Neither calculated nor measured, every value below is a machine-learned model's estimate of what the named method would find. Some random noise has been added.

System: the Hf_i defect at the interface of RuO2 (rutile type) on Si(110) (remark: an idealized interface); functional: estimated DFT (r2SCAN); segregation energy (final minus initial energy as the dopant leaves the semiconductor interior for the best interface site): about -4.0 eV.
The estimated DFT (r2SCAN) value of the energy of segregation (dopant at the optimal interface site minus dopant in the semiconductor) for a substitutional Sb atom placed at the TiIr3 (relaxed from COD 1523588)-on-Si(001) interface (remark: an idealized interface) is about -0.5 eV.
The estimated DFT (r2SCAN) interface segregation energy for a single S interstitial at the interface between GdSi and Si(110) (remark: an idealized interface) is -4.63 eV.
For the amorphous Zr0.6Tm0.4O1.54N0.17/Si(001) interface with the Te_Si substitutional defect (remark: an idealized interface; a learned potential made the glass), the estimated DFT (r2SCAN) energy of segregation (dopant at the optimal interface site minus dopant in the semiconductor) is -1.17 eV.
For the amorphous Sn0.6Zn0.4O1.6/Si(001) interface with the S_Si substitutional defect (remark: an idealized interface; a learned potential made the glass), the segregation energy per dopant atom at the estimated DFT (r2SCAN) level of theory is -2.49 eV.
Estimated DFT (r2SCAN) predicts the segregation energy per atom (most stable interface position minus a position inside the semiconductor) for the La/Si(110) interface with one Cr atom in an interstitial position (remark: an idealized interface) to be about -2.1 eV.
